Machine-learning estimates for materials that may not exist (not simulated directly)

Q: What does ML-HSE06 on a learned potential's paths give for migration of the Na vacancy in B4Na2O7 (space group I41cd) (ion charge: 3, path: the easiest)?
A: The migration barrier is 0.70 eV.